Surrogate-model predictions

Task: estimate the estimated r²SCAN+rVV10 result for the tetragonal ZrS(001)/orthorhombic InPO4(011) interface (remark: this method failed a lab check: work of separation).
Answer: separation work 1.6 J m⁻²

Task: estimate the estimated r²SCAN+rVV10 result for the delafossite PtCoO2(0001)/orthorhombic Cu2GeTe3(101) interface.
Answer: separation work 3.2 J m⁻²

Q: What does estimated r²SCAN+rVV10 give for Pnma Ca2Sn(001) on P-3m1 Sm2O2Se(01-11)?
A: The separation work is 0.9 J m⁻².

Task: estimate the estimated r²SCAN+rVV10 result for R3m GeTe(11-20) on Fdd2 Ag2O3(010).
Answer: separation work 3.1 J m⁻²